Predictions of a model fitted to DFT for known or invented materials (not calculations):

At the ML-hybrid DFT (HSE06) level, amorphous silicon aluminum oxynitride (Al/(Si+Al) = 0.44, N/(N+O) = 0.4) (remark: a learned potential made the glass) shows an estimated band gap including tail states of 4.39 eV. At the ML-DFT (r2SCAN) level, amorphous silicon aluminum tantalum oxynitride (Al/(Si+Al+Ta) = 0.34, Ta/(Si+Al+Ta) = 0.25, N/(N+O) = 0.37) (remark: a learned potential made the glass) shows an estimated band gap including tail states of 2.64 eV. According to ML-r2SCAN+D3, amorphous Sb15As17S68 (remark: a learned potential made the glass) has an estimated electronic gap not counting tail states of 1.78 eV. At the ML-r2SCAN+D3 level, amorphous As54Si46 (remark: a learned potential made the glass) shows an estimated electronic gap not counting tail states of 1.64 eV. According to ML-hybrid DFT (HSE06), amorphous Ga0.27Te0.19Se0.54 (remark: a learned potential made the glass) has an estimated electronic gap not counting tail states of 1.70 eV. According to ML-hybrid DFT (HSE06), amorphous Si0.18As0.08Se0.58S0.16 (remark: a learned potential made the glass) has an estimated electronic gap not counting tail states of 2.77 eV. According to ML-DFT (r2SCAN), amorphous Sb65Ta24Mg11 oxynitride with 34% N (remark: a learned potential made the glass) has an estimated band gap including tail states of 2.19 eV. At the ML-DFT (r2SCAN) level, amorphous Mg0.43Si0.27Sr0.19Ti0.11O1.38 (remark: a learned potential made the glass) shows an estimated band gap including tail states of 3.64 eV. According to ML-hybrid DFT (HSE06), amorphous silicon tantalum oxynitride (Ta/(Si+Ta) = 0.16, N/(N+O) = 0.09) (remark: a learned potential made the glass) has an estimated band gap including tail states of 4.07 eV. According to ML-hybrid DFT (HSE06), amorphous Sc43Ge29Al24Ti4 oxynitride with 34% N (remark: a learned potential made the glass) has an estimated band gap including tail states of 3.76 eV. At the ML-r2SCAN+D3 level, amorphous Ge0.2Te0.45Se0.2S0.15 (remark: a learned potential made the glass) shows an estimated electronic gap not counting tail states of 1.23 eV. At the ML-hybrid DFT (HSE06) level, amorphous silicon aluminum oxynitride (Al/(Si+Al) = 0.03, N/(N+O) = 0.21) (remark: a learned potential made the glass) shows an estimated band gap including tail states of 4.95 eV. According to ML-hybrid DFT (HSE06), amorphous Mg46Si39Ta15 oxide (remark: a learned potential made the glass) has an estimated band gap including tail states of 5.28 eV. According to ML-r2SCAN+D3, amorphous As10Ga28Te41Se21 (remark: a learned potential made the glass) has an estimated electronic gap not counting tail states of 1.28 eV. According to ML-r2SCAN+D3, amorphous Ge0.3Se0.41S0.29 (remark: a learned potential made the glass) has an estimated electronic gap not counting tail states of 1.94 eV. According to ML-hybrid DFT (HSE06), amorphous Ti53As33Y9Sr5 oxide (remark: a learned potential made the glass) has an estimated band gap including tail states of 4.23 eV. According to ML-hybrid DFT (HSE06), amorphous Ge0.13Sb0.14S0.73 (remark: a learned potential made the glass) has an estimated electronic gap not counting tail states of 2.61 eV. At the ML-hybrid DFT (HSE06) level, amorphous Si0.69As0.31 (remark: a learned potential made the glass) shows an estimated electronic gap not counting tail states of 2.01 eV. According to ML-DFT (r2SCAN), amorphous aluminum scandium yttrium oxynitride (Sc/(Al+Sc+Y) = 0.32, Y/(Al+Sc+Y) = 0.18, N/(N+O) = 0.25) (remark: a learned potential made the glass) has an estimated band gap including tail states of 3.14 eV. At the ML-r2SCAN+D3 level, amorphous Sb17Si6Se70S7 (remark: a learned potential made the glass) shows an estimated electronic gap not counting tail states of 1.29 eV. According to ML-DFT (r2SCAN), amorphous As75Ti25 oxide (remark: a learned potential made the glass) has an estimated band gap including tail states of 3.08 eV. According to ML-hybrid DFT (HSE06), amorphous As0.52Se0.48 (remark: a learned potential made the glass) has an estimated electronic gap not counting tail states of 2.07 eV. At the ML-hybrid DFT (HSE06) level, amorphous Ge0.07Si0.11S0.82 (remark: a learned potential made the glass) shows an estimated electronic gap not counting tail states of 3.32 eV. At the ML-hybrid DFT (HSE06) level, amorphous Si0.2As0.09S0.71 (remark: a learned potential made the glass) shows an estimated electronic gap not counting tail states of 3.41 eV.